RuZn3 on 3C-SiC(001) by ML-DFT-r2SCAN → interfacial energy σ 1.62 J m⁻²
MgCu2 on SiGe(001) by ML-DFT-r2SCAN → interfacial energy σ 0.62 J m⁻²
TiRu on α-Ga2O3(11-20) by ML-DFT-r2SCAN → interfacial energy σ -2.16 J m⁻²
TiOs on ZnSe(001) by ML-DFT-r2SCAN → interfacial energy σ 1.15 J m⁻²
PdGa on α-Ga2O3(0001) by ML-DFT-r2SCAN → interfacial energy σ 1.47 J m⁻²
Y2C on CdSe(000-1) by ML-DFT-r2SCAN → interfacial energy σ -2.37 J m⁻²
Li on β-Ga2O3(100) by ML-DFT-r2SCAN → interfacial energy σ -6.17 J m⁻²
PtPb4 on GaN(0001) by ML-DFT-r2SCAN → interfacial energy σ 1.49 J m⁻²
TaPt2 on AlGaSb2(001) by ML-DFT-r2SCAN → interfacial energy σ 0.45 J m⁻²
LaRu2 on AlP(110) by ML-DFT-r2SCAN → interfacial energy σ -0.95 J m⁻²
YPt2 on CdS(0001) by ML-DFT-r2SCAN → interfacial energy σ -0.42 J m⁻²
LaRu2 on diamond(001) by ML-DFT-r2SCAN → interfacial energy σ 3.18 J m⁻²
ZrN on Si(111), with segregated H by ML-DFT-r2SCAN → interfacial energy σ 1.37 J m⁻²
TiAl on BeTe(001) by ML-DFT-r2SCAN → interfacial energy σ 0.70 J m⁻²
V2H on BAs(001) by ML-DFT-r2SCAN → interfacial energy σ 1.05 J m⁻²
MgAg on diamond(001) by ML-DFT-r2SCAN → interfacial energy σ 4.21 J m⁻²